## InGa₃N₄ (010) [wurtzite (11-20)]/Si₃Ge (210) [diamond structure (310)] interface
ML-r2SCAN+rVV10 with HSE06 band edges results
valence band offset ΔEv (positive if lower in Si₃Ge): -1.57 eV

## P4/nmm WO3(001) on Fm-3m Rb2Te(111)
ML-r2SCAN+rVV10 with HSE06 band edges results
valence band offset ΔEv (positive if lower in Rb₂Te): -2.15 eV